Surrogate-model predictions

monoclinic HfO2, Lu on Hf's site next to Mg on Hf's site
functional: ML-HSE06
remark: shallow levels aren't counted
transition level above valence band (+2/+1): 0.17 eV